Estimated by a model fitted to DFT

We ran ML-predicted HSE06 on Lu in place of one Hf atom next to a Mg atom occupying a Hf site in monoclinic HfO2 and found that its charge-conserving binding energy for Lu_Hf(-1) + Mg_Hf(0) → Lu_Hf–Mg_Hf(-1) is 0.4 eV.

We ran ML-predicted HSE06 on a vacancy on the aluminum site next to the aluminum vacancy in corundum (Al2O3) (remark: shallow levels aren't counted) and found that its -2/-3 ionization level above the VBM is 2.14 eV.

We ran surrogate HSE06 on the nearest-neighbour configuration of Cl at a site normally held by C and substitutional Na on the C site in 4H-SiC (remark: shallow levels aren't counted) and found that its -1/-2 transition level relative to the CBM (downward) is 0.16 eV.